Surrogate-model predictions for real and hypothetical materials (not simulated directly)

compound  symmetry  system  functional  remark  result
Ta2MoGa  Fm-3m  (110) facet  ML-DFT (r2SCAN)  -  electron work function 4.6 eV
In0.375Al0.625Sb/InSb on InSb(110)  -  -  ML-HSE06+SOC  this method failed a lab check  valence-band offset (In0.375Al0.625Sb minus InSb) -0.1 eV